Rough figures, taken from calculations and perturbed at random

According to approximate HSE06, the Al_{Si}–Sb_{Si} center in diamond cubic silicon (space group Fd-3m) has an E_bind for Al_{Si}⁻¹ + Sb_{Si}⁺¹ ⇌ (Al_{Si}–Sb_{Si})⁰ (positive if bound) of 1.31 eV. At the approximate HSE06 level, O on As's site next to Se on As's site in zinc-blende GaAs (space group F-43m) (remark: the host may rearrange around O_As–Se_As(0); the host may rearrange around O_As(-1)) shows an E_bind for Fermi energy at the conduction band edge (positive if bound) of 0.76 eV. At the approximate HSE06 level, the Ag_{Zn}–V_{O} center in wurtzite zinc oxide (space group P63mc) shows an E_bind for Ag_{Zn}⁻¹ + V_{O}⁺² ⇌ (Ag_{Zn}–V_{O})⁺¹ (positive if bound) of 1.58 eV. At the approximate HSE06 level, S on O's site next to interstitial Li in monoclinic HfO2 (space group P21/c) (remark: S_O–Li_i(+5) may not be converged; a level of S_O–Li_i may be missing) shows a (+3/+5) level's depth below the conduction band minimum of 4.63 eV. According to approximate HSE06, the W_{In}–O_{i} center in IGZO (space group P2/m) (compositionally ordered alloy) (remark: the host may rearrange around W_In–O_i(0)) has an E_bind for W_{In}⁺² + O_{i}⁻² ⇌ (W_{In}–O_{i})⁰ (positive if bound) of 2.57 eV. At the approximate HSE06 level, the Cl_{O}–N_{O} center in α-alumina shows an E_bind for Cl_{O}⁺¹ + N_{O}⁺¹ ⇌ (Cl_{O}–N_{O})⁺² (positive if bound) of -0.28 eV. According to approximate HSE06, the P_{S}–V_{Mo} center in 2H-molybdenum disulfide (space group P63/mmc) (remark: P_S–v_Mo(0) can rearrange into a lower defect; P_S–v_Mo(-1) can rearrange into a lower defect; P_S–v_Mo can rearrange into a lower defect) has a (−1/0) level's depth below the conduction band minimum of 1.5 eV. At the approximate HSE06 level, the Ca_{Zr}–Y_{Zr} center in baddeleyite (zirconia) (remark: the host may rearrange around Ca_Zr–Y_Zr(0); the host may rearrange around Ca_Zr(0)) shows an E_bind for neutral pair from neutral constituents (positive if bound) of 1.1 eV. According to approximate HSE06, Be on Ga's site next to a vacancy of N in wurtzite GaN (space group P63mc) has a (0/+2) level relative to the valence band maximum of 1.48 eV. At the approximate HSE06 level, La on Sr's site next to a vacancy of Ti in tetragonal SrTiO3 (space group I4/mcm) (remark: sensitive to the host's soft mode; the perfect host can distort, which the reference lacks; La_Sr–v_Ti can rearrange into a lower defect; v_Ti can rearrange into a lower defect) shows an E_bind for La_{Sr}⁺¹ + V_{Ti}⁻⁴ ⇌ (La_{Sr}–V_{Ti})⁻³ (positive if bound) of 0.23 eV. According to approximate HSE06, the As_{Si}–V_{Si} center in zinc-blende Si0.5Ge0.5 (compositionally ordered alloy) (remark: As_Si–v_Si(+1) can rearrange into a lower defect; As_Si–v_Si(0) can rearrange into a lower defect) has a (0/+1) level relative to the valence band maximum of 0.88 eV. According to approximate HSE06, the Al_{C}–Be_{C} center in carbon (space group Fd-3m) has an acceptor ionization energy (−1/0) of 1.54 eV. According to approximate HSE06, C on Si's site next to F on O's site in alpha-quartz SiO2 (space group P3221) has an E_bind for Fermi energy at mid-gap (positive if bound) of 1.95 eV. At the approximate HSE06 level, V_{Ca}-mediated Cu_{Ca} diffusion in fluorite-type calcium fluoride (-2 charge state, unpaired electrons: 1) shows a migration barrier for 3D diffusion of 1.75 eV. According to approximate HSE06, the V_{S}–V_{S} center in cubic zinc sulfide has an E_bind for V_{S}⁻¹ + V_{S}⁻¹ ⇌ (V_{S}–V_{S})⁻² (positive if bound) of 0.85 eV. At the approximate HSE06 level, the Al_{Si}–C_{i} center in 4H-silicon carbide shows a (−2/−1) level relative to the valence band maximum of 2.98 eV. At the approximate HSE06 level, the Hf_{Al}–Mg_{Al} center in wurtzite aluminum nitride (space group P63mc) shows an E_bind for Fermi energy at the conduction band edge (positive if bound) of 0.27 eV. According to approximate HSE06, the Zr_{Sc}–V_{Sc} center in C-type scandium oxide (remark: the host may rearrange around Zr_Sc–v_Sc(+1)) has a (−2/+1) level relative to the valence band maximum of 1.06 eV. At the approximate r2SCAN level, hafnium hopping between interstitial positions in zinc-blende boron nitride (+4 charge state) shows a migration barrier for 3D diffusion of 4.06 eV. At the approximate HSE06 level, the B_{Si}–Si_{Hf} center in hafnon (hafnium silicate) shows an E_bind for neutral pair from neutral constituents (positive if bound) of 1.61 eV. According to approximate HSE06, the Mg_{Hf}–N_{O} center in ordered Hf0.5Zr0.5O2 (space group Pc) (compositionally ordered alloy) has a (−3/−1) level's depth below the conduction band minimum of 2.74 eV. According to approximate r2SCAN, silicon hopping between interstitial positions in bulk 2H-tungsten diselenide (neutral) has a 2D migration barrier in the (0 0 1) plane of 1.77 eV. According to approximate r2SCAN, hafnium hopping between interstitial positions in zinc-blende ZnSe (+4 charge state) (remark: In r2SCAN a form with the displaced host atom further from the guest, or the host further rearranged, lies up to 0.1 eV below the lowest compact form) has a migration barrier for 3D diffusion of 1.28 eV. At the approximate HSE06 level, the Al_{In}–C_{O} center in bixbyite indium oxide (space group Ia-3) (remark: Al_In–C_O(+6) may not be converged) shows a (+4/+6) level relative to the valence band maximum of 1.42 eV. According to approximate r2SCAN, bromine hopping between interstitial positions in zinc-blende cadmium telluride (+1 charge state) has a migration barrier for 3D diffusion of 0.84 eV. According to approximate HSE06, C on As's site next to a vacancy of Al in zinc-blende AlAs (space group F-43m) (remark: C_As–v_Al(0) can rearrange into a lower defect; C_As–v_Al can rearrange into a lower defect; v_Al(+1) can rearrange into a lower defect; v_Al can rearrange into a lower defect) has an E_bind for C_{As}⁻¹ + V_{Al}⁺¹ ⇌ (C_{As}–V_{Al})⁰ (positive if bound) of -0.14 eV. At the approximate HSE06 level, the F_{O}–V_{Si} center in disilicon dinitride oxide (space group Cmc21) (remark: F_O–v_Si(-3) may not be converged; the host may rearrange around v_Si(-2); v_Si can rearrange into a lower defect) shows an E_bind for F_{O}⁻¹ + V_{Si}⁻² ⇌ (F_{O}–V_{Si})⁻³ (positive if bound) of 4.94 eV. At the approximate HSE06 level, arsenic hopping between interstitial positions in zinc-blende indium phosphide (+1 charge state) (remark: The lowest form's or the saddle's largest moves, in the smaller cell and then in HSE06, add up to over 0.8 Å, so HSE06's value is less sure) shows a migration barrier for 3D diffusion of 0.56 eV. At the approximate r2SCAN level, V_{W}-mediated Ni_{W} diffusion in bcc tungsten shows a migration barrier for 3D diffusion of 1.73 eV. According to approximate r2SCAN, V_{B}-mediated Ga_{B} diffusion in zinc-blende boron arsenide (-3 charge state) (remark: The r2SCAN search in 216 sites also met a path whose top is at only about 3.4 eV) has a migration barrier for 3D diffusion of 4.35 eV. At the approximate HSE06 level, the P_{Ge}–V_{Ge} center in diamond-cubic germanium shows a (−2/−1) level relative to the valence band maximum of 0.9 eV. At the approximate r2SCAN level, vacancy-mediated vanadium diffusion on the rhodium sublattice in fcc rhodium shows a migration barrier for 3D diffusion of 1.43 eV.